crystal, method, remark, result
amorphous Si0.38Sb0.1S0.52, ML-r2SCAN+D3, a learned potential made the glass, formation energy -0.40 eV/atom
ML zirconium disulfide on a Ta2Se electrode, ML-r2SCAN+rVV10, -, unrelaxed work of separation 0.43 J/m²